Surrogate-model predictions

formula; symmetry; case; method; remark; result
cadmium telluride (CdTe); F-43m, no. 216; interstitial titanium (Ti_i) diffusion, zinc-blende, +1 charge state; surrogate DFT-r2SCAN; -; migration barrier 1.05 eV
hexagonal boron nitride; -; Re_B–Y_B; surrogate DFT-HSE06; shallow levels aren't counted; transition level above valence band (+2/+1) 1.99 eV
gallium oxide (Ga2O3); C2/m, no. 12; vacancy-assisted diffusion of substitutional rhenium on gallium sites, β-phase, -3 charge state; surrogate DFT-r2SCAN; -; migration barrier 2.58 eV
4H-silicon carbide; -; Sc_Si–Li_i; ML-estimated DFT-HSE06; shallow levels aren't counted; transition level above valence band (+1/0) 0.12 eV
titanium disilicide (TiSi2); Fddd, no. 70; vacancy-assisted diffusion of substitutional bismuth on titanium sites, C54; estimated DFT-r2SCAN; -; migration barrier 4.4 eV
Y2O3; Ia-3; S migration by the vacancy mechanism, bixbyite, on O's site, paired with a vacancy of O, charge +2; ML-predicted DFT-HSE06; -; migration barrier 1.59 eV
aluminum nitride (AlN); P63mc, no. 186; interstitial hafnium (Hf_i) diffusion, wurtzite, +4 charge state; surrogate DFT-r2SCAN; -; migration barrier 1.85 eV
monoclinic HfO2; P21/c; K on Hf's site next to W on Hf's site; ML-predicted DFT-HSE06; shallow levels aren't counted; transition level below conduction band (-3/-4) 0.02 eV
monoclinic ZrO2; P21/c; Si on O's site next to Si on Zr's site; estimated DFT-HSE06; -; binding energy (positive if they attract) (Si_O(+4) + Si_Zr(0) → Si_O–Si_Zr(+4)) 3.01 eV
β-silicon nitride; -; C_N–In_Si; ML-DFT-HSE06; -; binding energy (positive if they attract) (C_N(+1) + In_Si(-1) → C_N–In_Si(0)) 1.01 eV
argutite (germanium dioxide); -; Sb_Ge–Y_Ge; surrogate DFT-HSE06; -; binding energy (positive if they attract) (Sb_Ge(+1) + Y_Ge(0) → Sb_Ge–Y_Ge(+1)) 0.18 eV
molybdenite (molybdenum disulfide); P63/mmc, no. 194; C_S–O_i; ML-DFT-HSE06; shallow levels aren't counted; transition level above valence band (0/-1) 0.95 eV
rutile (titanium dioxide); -; F_O–In_Ti; ML-predicted DFT-HSE06; shallow levels aren't counted; transition level above valence band (0/-1) 3.08 eV
C; Fd-3m; B on C's site next to a vacancy of C; ML-DFT-HSE06; -; binding energy (positive if they attract) (B_C(-1) + v_C(-2) → B_C–v_C(-3)) 1.3 eV
cubic aluminum arsenide; -; Be_Al–Zn_Al; estimated DFT-HSE06; -; binding energy (positive if they attract) (Fermi level at the conduction band's bottom) -0.37 eV
theta-alumina; -; Hf_Al–Na_i; ML-predicted DFT-HSE06; -; binding energy (positive if they attract) (Fermi level at the valence band's top) -0.41 eV